Machine-learning estimates, not calculations

PtGe<sub>2</sub>(101) deposited on PbSe(100) by ML-r²SCAN+rVV10 (remark: this method failed a lab check: work of separation) → separation work 1.29 J/m2
I4/mmm TiAl3(112) on Pm-3m TmTl(110) by ML-r²SCAN+rVV10 → separation work 2.24 J/m2